Learned estimates of DFT results for known or invented materials

1. Cl$_{12}$CuTa$_{2}$ [#2]: ML-r2SCAN+U+rVV10 shifted to the HSE06 gap estimated absorption onset relative to the band gap 0.12 eV
2. Ca$_{2}$Cu$_{2}$S$_{3}$ [#194]: ML-r2SCAN+rVV10 shifted to the HSE06 gap estimated absorption onset relative to the band gap 0.32 eV
3. Ce$_{2}$Cs$_{4}$Cu$_{3}$F$_{24}$Zn$_{3}$ [#2]: ML-r2SCAN shifted to the HSE06 gap estimated absorption onset relative to the band gap 0.18 eV
4. Ag$_{6}$F$_{24}$K$_{5}$Rh$_{3}$Tl$_{2}$ [#148]: ML-r2SCAN shifted to the HSE06 gap estimated absorption onset relative to the band gap 0.05 eV
5. MgS$_{8}$V$_{2}$Y$_{2}$ [#44]: ML-r2SCAN shifted to the HSE06 gap estimated absorption onset relative to the band gap 0.09 eV
6. K$_{2}$PdSc$_{2}$Se$_{6}$ [#3]: ML-r2SCAN shifted to the HSE06 gap estimated absorption onset relative to the band gap 0.24 eV
7. Cr$_{2}$O$_{7}$Rb$_{2}$ [#15]: ML-r2SCAN shifted to the HSE06 gap estimated absorption onset relative to the band gap 0.02 eV
8. ordered Ac$_{2}$SiBr$_{1.5}$Cl$_{0.5}$ [#1]: ML-r2SCAN+rVV10 shifted to the HSE06 gap estimated absorption onset relative to the band gap 0.11 eV
9. Cl$_{2}$F$_{6}$Na$_{3}$Sb [#12]: ML-r2SCAN shifted to the HSE06 gap estimated absorption onset relative to the band gap 0.27 eV
10. AmO$_{8}$P$_{2}$Rb$_{3}$ [#164]: ML-r2SCAN shifted to the HSE06 gap estimated absorption onset relative to the band gap 0.18 eV
11. BaYAlTe4 [P21/m]: ML-r2SCAN+rVV10 shifted to the HSE06 gap estimated absorption onset relative to the band gap 1.02 eV
12. HgMoSe$_{4}$W [#11]: ML-r2SCAN+rVV10 shifted to the HSE06 gap estimated absorption onset relative to the band gap 0.32 eV
13. GaRb$_{2}$S$_{2}$ [#46]: ML-r2SCAN+rVV10 shifted to the HSE06 gap estimated absorption onset relative to the band gap 0.19 eV
14. AgSc2VO6 [C2/c]: ML-r2SCAN+rVV10 shifted to the HSE06 gap estimated absorption onset relative to the band gap 0.11 eV
15. Ra4Na6SrMgAs4P2 [Amm2]: ML-r2SCAN+rVV10 shifted to the HSE06 gap estimated absorption onset relative to the band gap 0.19 eV
16. N$_{2}$O$_{8}$W [#164]: ML-r2SCAN+rVV10 shifted to the HSE06 gap estimated absorption onset relative to the band gap 0.21 eV
17. AgCo$_{4}$GaSe$_{8}$ [#216]: ML-r2SCAN shifted to the HSE06 gap estimated absorption onset relative to the band gap 0.61 eV
18. DyS2 [P21/c]: ML-r2SCAN+rVV10 shifted to the HSE06 gap (remark: 4f levels left out) estimated absorption onset relative to the band gap 1.55 eV
19. ordered CuAl$_{0.5}$Ga$_{0.5}$TeSe [#5]: ML-r2SCAN+rVV10 shifted to the HSE06 gap estimated absorption onset relative to the band gap 0.09 eV
20. K$_{4}$Nd$_{2}$OS$_{10}$ [#5]: ML-r2SCAN+rVV10 shifted to the HSE06 gap (remark: 4f levels left out) estimated absorption onset relative to the band gap 0.21 eV
21. Ag$_{3}$As$_{2}$CsRb$_{2}$ [#166]: ML-r2SCAN+rVV10 shifted to the HSE06 gap estimated absorption onset relative to the band gap 0.07 eV
22. O$_{8}$PtTi$_{2}$W [#91]: ML-r2SCAN shifted to the HSE06 gap estimated absorption onset relative to the band gap 0.15 eV
23. Au$_{4}$F$_{19}$In$_{3}$S$_{3}$Sr$_{2}$ [#65]: ML-r2SCAN+rVV10 shifted to the HSE06 gap estimated absorption onset relative to the band gap 0.35 eV
24. Al$_{2}$CuNaS$_{4}$ [#31]: ML-r2SCAN shifted to the HSE06 gap estimated absorption onset relative to the band gap 0.18 eV